Calculated results with some random noise added

Compound & Symmetry & System & Functional & Remark & Result \\
\hline
hexagonal GaN & - & C_Ga-F_N complex & approximate HSE06 & the host may rearrange around C_Ga–F_N(-1); at or just beyond a band edge in HSE06 & transition level above valence band (0/-1) 3.22 eV \\
α-Al2O3 & - & V_O-H_i complex & approximate HSE06 & the atom fills the vacancy & binding energy (positive if they attract) (v_O(0) + H_i(+1) → v_O–H_i(+1)) 3.25 eV \\
diamond cubic Si & - & one B atom in place of a host Si atom immediately neighbouring a single In atom replacing Si & approximate HSE06 & - & neutral complex dissociation energy 0.52 eV \\
β-Ga2O3 & - & substitutional F on the O site next to interstitial O & approximate HSE06 & the host may rearrange around F_O–O_i(+2) & energy gain upon F_O(+1) + O_i(+1) → F_O–O_i(+2) -0.67 eV \\
quartz-type GeO2 & - & F_O-Y_Ge pair & approximate HSE06 & Y_Ge can rearrange into a lower defect & binding energy (positive if they attract) (F_O(+1) + Y_Ge(-1) → F_O–Y_Ge(0)) 2.31 eV \\
β-Si3N4 & - & O_N-P_Si complex & approximate HSE06 & the host may rearrange around O_N(-1) & pair binding energy at total charge 0 2.85 eV \\
h-BN & P63/mmc & Al on B's site next to Al on B's site & approximate HSE06 & Al_B–Al_B(0) has rearranged away from the named sites; Al_B–Al_B(-1) has rearranged away from the named sites & 0/-1 charge-state transition energy above the VBM 4.1 eV \\
cuprite Cu2O & - & P in interstitial configuration [+1] & approximate r2SCAN & At the highest saddle the closed shell isn't the lowest electronic state & activation energy for migration (in all three dimensions) 1.15 eV \\